# Surrogate-model predictions for materials that may not exist

Calculations on Bi9Cu2LaO26Ti8 (P4mm) with ML-DFT-r2SCAN yield a SOC-corrected cohesive energy of 5.27 eV per atom.

With ML-r2SCAN with HSE06 band edges, we obtain for interstitial O in CCa2O9PaRb5 (C2/m) (in the growth regime where the defect forms most readily) (remark: further charges may be stable) a formation energy at the VBM for charge state +1 of 0.85 eV.